Wherever a method is named below, the value is a machine-learned estimate of what it would give, not a calculation or measurement. Some random noise has been added.

Next is Cd(0001) bonded to ZrO2(101) (tetragonal zirconia structure) with B at an areal density of 12.1 nm^-2 in between (remark: this method failed a lab check: a work of adhesion's change between two substrates), where estimated r²SCAN+rVV10 puts the work of separation at 0.9 J/m^2.
When the W(110)/TaN(110) (rock salt structure) stack with 3.7e14 atoms/cm² of S between the layers (remark: this method has passed no lab check, and failed one on pairs that react) is treated with estimated r²SCAN+rVV10, the interfacial work of separation is about 2.4 J/m^2.
The estimated r2SCAN number for the work of separation after relaxation of the Cd(0001)-on-V-terminated VB2(0001) (aluminium diboride structure) interface carrying Cr at an areal density of 1.9 nm^-2 (remark: not checked against measurements) is about 2.85 J/m^2.
We consider IrO2(100) (rutile structure) coated with CuPd(110), with C at 7.1 atoms per nm² at the boundary (remark: not checked against measurements), for which the estimated r2SCAN relaxed separation energy per unit area is 1.51 J/m^2.
Checked the estimated r²SCAN+rVV10 separation energy per unit area (after relaxation, impurity kept on the side that minimizes the energy) for an interface holding F at a coverage of 0.12 ML between Cr(110) and Y2SiO5(001) (X2 oxyorthosilicate structure) (remark: this method failed a lab check: a work of adhesion's change between two substrates) and got 1.4 J/m^2.
The work of adhesion (energy per area to part the interface into relaxed surfaces, leaving the impurity where the energy is lower) for Ta(110)/Al2O3(100) (β-gallia structure) with S at 0.56 monolayer coverage between film and substrate (remark: not checked against measurements), according to estimated r2SCAN, is 0.27 J/m^2.
Note that the estimated r²SCAN+rVV10 work of separation for a film of Ce(001) on Zr-terminated ZrB2(0001) (aluminium diboride structure) with H at a dose of 2.9e14 cm^-2 at the interface (remark: this method has passed no lab check, and failed one on pairs that react) is 2.5 J/m^2.
This section concerns Ir(111) on Sr-terminated SrHfO3(010) (orthorhombic perovskite structure) with 5.0 atoms of F per square nanometre trapped beneath the film (remark: this method failed a lab check: a work of adhesion's change between two substrates), whose relaxed work of adhesion in estimated r²SCAN+rVV10 is about 1.3 J/m^2.
Method: estimated r2SCAN; property: work of separation (relaxed separated slabs minus the joined interface, per unit area, with the impurity on its preferred side); structure: the TiAl(101)/ZrO2(210) (polar orthorhombic hafnia structure) interface after the addition of Cl at a dose of 6.0e14 cm^-2 (remark: not checked against measurements); value: about 0.07 J/m^2.
System: the Ni(111)/ZrO2(101) (tetragonal zirconia structure) junction incorporating 4.4 atoms/nm² of B (remark: not checked against measurements); functional: estimated r2SCAN; relaxed film-substrate work of separation: 2.0 J/m^2.
With the estimated r2SCAN functional, the interfacial work of separation for Cd(0001) bonded to SiC(110) (zinc blende structure) with 1.3e15 atoms/cm² of S in between (remark: not checked against measurements) works out to about 0.8 J/m^2.
The estimated r²SCAN+rVV10 value of the relaxed work of adhesion for La(111) on Ti2N(101) (anti-rutile structure) with 9.7 H atoms per square nanometre between them (remark: this method has passed no lab check, and failed one on pairs that react) is 2.22 J/m^2.
Based on estimated r²SCAN+rVV10, the work of separation (relaxed, with the impurity staying on whichever surface gives the lower energy) for a layer of Ni(111) on a substrate of ZrSiO4(101) (zircon structure) with 1.2e15 atoms/cm² of H sandwiched between them (remark: this method failed a lab check: a work of adhesion's change between two substrates) is estimated at 1.17 J/m^2.
Estimated r²SCAN+rVV10 predicts the work of separation (relaxed separated slabs minus the joined interface, per unit area, with the impurity on its preferred side) for the TiN(001)/YTaO4(010) (M′-fergusonite structure) junction incorporating a sheet density of 2.5e14 N atoms per cm² (remark: this method failed a lab check: a work of adhesion's change between two substrates) to be 1.04 J/m^2.
